Predictions of a model fitted to DFT for possibly hypothetical materials:

We ran ML-DFT-r2SCAN on amorphous Lu52Nb26Zr22 oxide (remark: a learned potential made the glass) and found that its zero-frequency dielectric constant is 19.2.